{"compound": "RbBiBe2F8", "space_group": "R32, No. 155", "system": "300 K", "method": "ML-r2SCAN", "κ_lat without phonon-isotope scattering [W/mK]": 0.76}
{"compound": "ordered Na0.75Li0.25PtSbS2", "space_group": "C222, No. 21", "method": "ML-r2SCAN, over all directions", "electron band mass [m0]": 0.44}
{"compound": "WB2 contact to Si (100)", "method": "ML-r2SCAN", "interfacial energy per unit area (γ_int) [J/m2]": 1.73}
{"compound": "RhGa2", "space_group": "I4/mmm, No. 139", "system": "(001) slab", "method": "ML-r2SCAN", "surface energy γ [J/m2]": 0.88}
{"compound": "Y3Al5O12 (110) on a BaSnO3 (110) substrate", "method": "ML-r2SCAN+rVV10 with HSE06 band edges", "VBM of Y3Al5O12 relative to BaSnO3 [eV]": -0.06}
{"compound": "AgNb2Se4", "space_group": "P3m1, No. 156", "system": "(10-10) slab", "method": "ML-r2SCAN", "surface energy γ [J/m2]": 0.74}
{"compound": "Mo5NiP2", "space_group": "Pmmn, No. 59", "method": "ML-r2SCAN+rVV10", "plasma energy ħω_p [eV]": 3.06}
{"compound": "TiW (111) [bcc (111)] on trigonal SiO2 (01-11), coincidence cell 4", "method": "ML-r2SCAN+rVV10", "remark": "this method failed a lab check", "work of interfacial separation [J/m2]": 2.74}
{"compound": "RhTe2 contact to Ge (100)", "method": "ML-r2SCAN", "interfacial energy per unit area (γ_int) [J/m2]": 0.63}
{"compound": "non-crystalline Si–Mg–Hf–O (23.6 at.% Si, 10.7 at.% Mg, 2.6 at.% Hf and 63.1 at.% O)", "method": "ML-r2SCAN with HSE06's shift", "remark": "a learned potential made the glass; this method failed a lab check", "predicted optical band gap Eg from the Tauc plot [eV]": 6.34}
{"compound": "YPdCuSn2", "space_group": "I-4m2, No. 119", "method": "ML-r2SCAN", "bulk elastic modulus [GPa]": 96}
{"compound": "Ti6O (10-10) contact to NiO (100)", "method": "ML-r2SCAN+rVV10 with HSE06 band edges", "remark": "this method failed a lab check", "n-type Schottky barrier [eV]": 2.24}